Machine-learning estimates, not calculations

According to estimated HSE06, an Y–O defect pair (Y_Zr–O_i) in HfZrO4 (hafnium zirconium oxide) (Pc) (alloy in an ordered configuration) has a complex binding energy for neutral defects (isolated defects minus complex) of 0.73 eV.

According to ML-predicted HSE06, an In–C defect pair (In_Hf–C_i) in monoclinic HfO2 (P21/c) has a complex binding energy for (In_Hf–C_i)^- from In_Hf^- + C_i^0 (isolated defects minus complex) of 0.33 eV.